Rough figures, taken from calculations and perturbed at random

## alpha-quartz SiO2 (P3221), substitutional magnesium on the silicon sublattice paired with a sodium interstitial
approximate HSE06 results
remark: the host may rearrange around Mg_Si–Na_i(+2); the host may rearrange around Mg_Si–Na_i(+1)
position of the +2/+1 level above the VBM: -0.06 eV

## 4H-SiC, Ge_Si-O_i complex
approximate HSE06 results
Fermi-level-dependent binding energy at the conduction band's bottom: 0.17 eV

## α-Al2O3 (R-3c), Cl_O-H_i complex
approximate HSE06 results
E(+2/0) − E_VBM: 5.67 eV

## monoclinic ZrO2 (P21/c), Mg_Zr-Si_Zr complex
approximate HSE06 results
remark: some electrons of Mg_Zr–Si_Zr(-3) may be the host's own
binding energy of the -3 complex: -0.2 eV

## rhombohedral LaAlO3 (R-3c), nearest-neighbor pair of a H_i interstitial and a vacancy on the Al site
approximate HSE06 results
remark: the host may rearrange around v_Al–H_i(+1)
defect-pair binding energy for v_Al(0) + H_i(+1) → v_Al–H_i(+1): 2.15 eV

## β-Ga2O3, complex of carbon in place of one oxygen atom and iron in place of one gallium atom
approximate HSE06 results
-1/-2 thermodynamic level (from VBM): 4.48 eV

## silicon, substitutional Al on the Si sublattice next to an extra, interstitial F atom
approximate HSE06 results
binding energy (positive if they attract) (between neutral defects): 2.05 eV

## zircon (ZrSiO4), V_Zr vacancy paired with a H atom at an interstitial site
approximate HSE06 results
remark: the host may rearrange around v_Zr–H_i(+2); a lower state of v_Zr–H_i(+2) may be missing; the host may rearrange around v_Zr(+1); a lower state of v_Zr(+1) may be missing
energy gain upon v_Zr(+1) + H_i(+1) → v_Zr–H_i(+2): 1.24 eV

## monoclinic HfO2, In_Hf-Nb_Hf complex
approximate HSE06 results
binding energy (positive if they attract) (between neutral defects): 4.01 eV

## bixbyite Y2O3, Al on the Y site next to a F_O substitution
approximate HSE06 results
energy lowering upon pairing, Al_Y(0) + F_O(+1) → Al_Y–F_O(+1): 0.66 eV

## ZB InP, nearest-neighbor pair of a V_In vacancy and a Si atom occupying an In site
approximate HSE06 results
remark: Si_In–v_In can rearrange into a lower defect
transition level above valence band (0/-1): 0.93 eV

## diamond, Al replacing a C atom paired with N replacing a C atom
approximate HSE06 results
fixed-charge binding energy (q = -2): 1.28 eV

## periclase (MgO), substitutional gallium on the magnesium sublattice next to nitrogen substituting for oxygen
approximate HSE06 results
remark: Ga_Mg–N_O(+4) may not be converged
ε(+4/+2) − E_V: 0.18 eV

## wurtzite GaN (P63mc), H at an interstitial site as a nearest neighbour of the N interstitial
approximate HSE06 results
binding energy (Fermi level at mid-gap): 1.43 eV

## Ge (Fd-3m), Hf_int^+2, diamond-cubic, unpaired electrons: 2
approximate HSE06 results
activation energy for migration (in all three dimensions): 1.56 eV

## hexagonal La2O3, Si on La's site next to a vacancy of O
approximate HSE06 results
E(+2/+1) − E_VBM: 4.33 eV

## zinc-blende GaP (F-43m), complex of a Cd atom occupying a Ga site and O on the P site
approximate HSE06 results
energy released by the reaction Cd_Ga(-1) + O_P(+1) → Cd_Ga–O_P(0): 1.11 eV

## β-Si3N4, C in place of one Si atom beside B replacing a Si atom
approximate HSE06 results
remark: some electrons of B_Si–C_Si(-4) may be the host's own; B_Si–C_Si(-4) may not be converged
thermodynamic -3/-4 level above the valence band: 5.38 eV

## Si2N2O, diffusing B interstitials in charge state +3, orthorhombic
approximate r2SCAN results
hopping barrier for long-range diffusion (along [0 0 1]): 1.07 eV

## InGaZnO4 (P2/m), tin replacing an indium atom beside magnesium in place of one zinc atom, an ordered alloy
approximate HSE06 results
neutral-state association energy: 0.32 eV